monolayer WSSe (Se side down) contacted by Ti₂CCl₂ | ML-r2SCAN+rVV10 with HSE06 band edges (remark: this method failed a lab check) | electron Schottky barrier: 1.45 eV
LiZr₄Se₈ (space group R3̄m, #166) | ML-DFT-r2SCAN | plasma frequency ωp: 2.47 eV
MgMnSe₂ (132) surface (space group Cmcm, #63), from the bulk band edges | ML-DFT-HSE06 | IP: 6.12 eV
amorphous Ta34Si34Tl25Al7 oxynitride with 13% N | ML-DFT-r2SCAN (remark: a learned potential made the glass) | estimated E_gap (incl. tail states): 2.95 eV
amorphous Si56Al24La15Sr5 oxide | ML-DFT-r2SCAN (remark: a learned potential made the glass) | ΔE_form: -3.12 eV per atom
La₃BeAlS₇ (space group P6₃, #173), magnesium atom occupying a lanthanum lattice site, growth conditions most conducive to defect formation | ML-r2SCAN with HSE06 band edges (remark: further charges may be stable) | formation energy ΔEf with the Fermi level at the center of the bandgap: 1.01 eV
Hf₂C (210) surface (space group P4₂/mnm, #136) | ML-DFT-r2SCAN | electron work function: 3.62 eV
Y₂ZnS₄ (space group Pnma, #62), zirconium atom occupying an yttrium lattice site | ML-DFT-HSE06 (remark: further charges may be stable) | (+/0) CTL above the VBM: 2.48 eV
Sc₇Al₇Cu₁₄B₂O₃₁ (space group P1̄, #2), at 300 kelvin | ML-DFT-r2SCAN | lattice thermal conductivity κl in the absence of isotopic disorder: 9.5 W/m·K
RbKMnCl4 (space group P21/m) | ML-r2SCAN+U+rVV10 | effective mass of holes: 3.22 m₀
Al₅As₃S₃ (space group Pmm2, #25), vanadium atom occupying an aluminum lattice site | ML-r2SCAN with HSE06 band edges (remark: further charges may be stable) | (+/0) CTL above the VBM: 0.27 eV
Hf₃V₂N₆ (112̄3) surface (space group P31m, #157) | ML-DFT-r2SCAN | energy of adsorption of H₂O (r²SCAN meta-GGA): -1.13 eV
Y4AgInO (space group Cmcm) | ML-DFT-r2SCAN | modulus of rigidity: 39.6 GPa
Cu₃TiNb₃O₁₁ (space group Cm, #8) | ML-DFT-r2SCAN | effective mass of holes: 7.8 m₀
SrSb2F12 (space group P-1), interstitial Al, in the growth that favours it most | ML-r2SCAN+rVV10 with HSE06 band edges (remark: further charges may be stable) | formation energy ΔEf with the Fermi level at the center of the bandgap: 0.52 eV
ScNbO₃ (001) surface (space group P1̄, #2) | ML-DFT-r2SCAN | IP: 3.53 eV